Estimates, from a fitted model

Thanks — so GdScZnO4 has an ML-estimated enthalpy of formation of -3.33 eV/atom, right?
Thanks — so LaAl0.36Ni4.64 has an ML-estimated enthalpy of formation of -0.28 eV/atom, right?
Thanks — so Mg5N4 (space group R-3m) has an ML-estimated enthalpy of formation of -0.84 eV/atom, right?
Thanks — so Ba0.71Pb0.29HfO3 (space group Pm-3m) has an ML-estimated enthalpy of formation of -3.42 eV/atom, right?